Estimates, from a fitted model

For each compound: ML-estimated c-axis lattice constant [Å]; ML-estimated point of fusion [K]; ML-estimated Debye temperature Θ_D [K]; ML-estimated highest optical phonon frequency [cm⁻¹]; ML-estimated enthalpy of formation [eV atom⁻¹]
BaSb2S0.24Te3.76 (R-3m, No. 166) = 30.7 952 160 190 -0.64
Na2ZrCl6 (P-3m1, No. 164) = 9.3 834 200 340 -2.1
Tb3Bi (P42/n) = 6.0 1828 170 140 -0.62
TaPdAl (P6_3/mmc, No. 194) = 6.2 1815 310 370 -0.55
AgBa2F9Ni2 (R-3m, No. 166) = 18.2 1195 310 530 -2.9
KOsCl6 (R-3, No. 148) = 15.0 566 150 380 -1.1
CoNiGe (P6_3/mmc, No. 194) = 4.81 1260 370 290 -0.25
Ba3YBiO6 (R-3c, No. 167) = 12.9 1872 290 590 -2.8
LaAl2Au3 (P6/mmm, No. 191) = 4.62 1597 220 270 -0.67
AgSmCu2P2 (P-3m1, No. 164) = 6.4 1342 290 310 -0.62
MgSnAs2 (I-42d, No. 122) = 12.1 1046 270 300 -0.37
Ni3W2O9 (R-3c) = 10.9 1842 460 870 -1.9
RbCoF2.75Cl0.25 (R-3m) = 13.2 1120 340 450 -2.6
PrMn4Sn6 (I-42m, No. 121) = 8.9 1189 280 220 -0.25
KSrCS3F (P-6m2) = 6.7 1004 250 1200 -1.6
LuFe0.89Mn0.11O3 (P63cm) = 12.1 2000 440 680 -2.9